Learned estimates of DFT results for materials that may not exist

## monoclinic InBiTe(010) slab [P2$_1$/m], from the bulk band edges
ML-HSE06 results
IP: 4.95 eV

## monoclinic RuBiCa$_2$O$_6$(010) slab [P2$_1$/c], from the bulk band edges
ML-HSE06 results
IP: 5.66 eV

## orthorhombic HgCs$_2$Se$_2$(110) slab [Pbam], from the bulk band edges
ML-HSE06 results
IP: 4.34 eV

## triclinic SbOH$_3$(001) slab [P-1], from the bulk band edges
ML-r2SCAN+rVV10 results
IP: 5.37 eV

## rhombohedral KHF$_2$(11-20) slab [R-3m], from the bulk band edges
ML-HSE06 results
IP: 9.26 eV

## tetragonal GdKBr$_4$(101) slab [I4$_1$/a], from the bulk band edges
ML-r2SCAN results
IP: 6.99 eV

## trigonal ordered Na$_{0.5}$Li$_{1.5}$S(11-20) slab [P-3m1], from the bulk band edges
ML-HSE06 results
IP: 5.62 eV

## Tl2In4Ni3O12 [Pm], (100) surface, from the bulk band edges
ML-r2SCAN results
IP: 5.63 eV

## InAl3P4 [P-43m], (110) surface, from the bulk band edges
ML-HSE06 results
IP: 6.06 eV

## monoclinic Cr$_5$RbS$_8$(20-1) slab [C2/m], from the bulk band edges
ML-HSE06 results
IP: 4.75 eV

## triclinic CoS$_4$H$_6$P$_{14}$(01-1) slab [P-1], from the bulk band edges
ML-r2SCAN+rVV10 results
IP: 5.33 eV

## cubic NbGaBa$_2$O$_6$(331) slab [Fm-3m], from the bulk band edges
ML-HSE06 results
IP: 6.81 eV

## trigonal SiSeS(0001) slab [P-3m1], from the bulk band edges
ML-HSE06 results
IP: 6.36 eV

## rhombohedral Ga$_4$CdAs$_4$Se(02-21) slab [R3m], from the bulk band edges
ML-HSE06 results
IP: 5.30 eV

## triclinic SnI$_4$O$_{12}$(010) slab [P-1], from the bulk band edges
ML-r2SCAN results
IP: 8.12 eV

## orthorhombic InBa$_3$S$_4$Br(010) slab [Pnma], from the bulk band edges
ML-HSE06 results
IP: 4.55 eV

## monoclinic Ca$_2$Si$_5$B$_3$N$_{11}$(10-1) slab [P2$_1$], from the bulk band edges
ML-r2SCAN results
IP: 5.27 eV

## orthorhombic Ni$_2$SiO$_4$(101) slab [Pnma], from the bulk band edges
ML-HSE06 results
IP: 6.48 eV

## monoclinic Mo$_2$Ag$_2$GeSe$_6$(131) slab [C2/m], from the bulk band edges
ML-r2SCAN results
IP: 5.20 eV

## tetragonal Na$_2$Si$_2$Mo$_3$O$_8$(352) slab [P4$_2$/m], from the bulk band edges
ML-r2SCAN results
IP: 4.52 eV

## cubic BiRhTh(100) slab [F-43m], from the bulk band edges
ML-r2SCAN+rVV10 results
IP: 3.98 eV

## LaTa7TeO21 [Pbam], (110) surface, from the bulk band edges
ML-r2SCAN results
IP: 6.85 eV

## Y3BO3N2 [Pnma], (101) surface, from the bulk band edges
ML-HSE06 results
IP: 4.98 eV

## tetragonal Ti$_2$Sr$_3$O$_7$(102) slab [I4/mmm], from the bulk band edges
ML-HSE06 results
IP: 6.27 eV